Task: estimate the ML-r2SCAN result for amorphous SiO2/HfO2 with an oxide layer of 75% Tl and 25% Ga (remark: a learned potential made the glass; this method failed a lab check; the HfO2 is largely crystalline).
Answer: shift in threshold voltage -1.04 V